Neural-network predictions for known or invented materials (not simulated directly).

| Compound | Symmetry | Functional | Real permittivity ε′ at 633 nm |
|---|---|---|---|
| CuClTe | P2₁ | ML-r²SCAN+rVV10 | 2.0 |
| WFe3Li2 | P4/mmm | ML-DFT (r2SCAN) | -0.7 |
| Ti₃AuO | Cmcm | ML-DFT (r2SCAN) | -1.4 |
| La₂PdNi₃ | Fmmm | ML-DFT (r2SCAN) | 1.1 |